# Neural-network predictions (not calculations)

| formula | symmetry | theory | remark | ω_max(Γ) [cm⁻¹] |
|---|---|---|---|---|
| MgBe2N2 | P-3m1 | ML-r²SCAN | without LO-TO splitting | 826 |